Estimates for ideal, clean interfaces

monoclinic Ni3Sn4(100)/fcc aluminum(100) stack
functional: estimated r2SCAN+rVV10
work of separation: 2.8 J m⁻²

Cmcm Hf3AlN(010) on I-42d CuInSe2(101)
functional: estimated r2SCAN+rVV10
remark: this method failed a lab check: work of separation
work of separation: 3.1 J m⁻²

cubic TiRu(100)/L12 ThRh3(111) stack
functional: estimated r2SCAN+rVV10
work of separation: 4.3 J m⁻²

hexagonal LaGa2(10-11)/rhombohedral antimony telluride (0001) stack
functional: estimated r2SCAN+rVV10
remark: this method failed a lab check: work of separation
work of separation: 0.8 J m⁻²

B2 TiTc(111)/orthorhombic Pd2B(101) stack
functional: estimated r2SCAN+rVV10
work of separation: 4.4 J m⁻²

hexagonal samarium(0001)/tetragonal lutetium orthovanadate (100) stack
functional: estimated r2SCAN+rVV10
remark: this method failed a lab check: work of separation
work of separation: 2.1 J m⁻²

C40 niobium digermanide (0001)/hexagonal cobalt(0001) stack
functional: estimated r2SCAN+rVV10
work of separation: 3.8 J m⁻²

Pm-3m LaAlO3(100) on Cmcm Gd3NbO7(010)
functional: estimated r2SCAN+rVV10
work of separation: 1.7 J m⁻²

cubic iridium(111)/cubic ScPdSb(110) stack
functional: estimated r2SCAN+rVV10
remark: this method failed a lab check: work of separation
work of separation: 3.3 J m⁻²